Values estimated by a neural network.

We ran ML-r2SCAN shifted to the HSE06 gap on RbAsF4 (P2_1, no. 4) and found that its direct absorption at 589 nm is 0.0 per μm.

When Sc21Sb2As8Pd (P2/c) is calculated with ML-DFT (r2SCAN), the unscreened plasma energy of free electrons is 1.55 eV.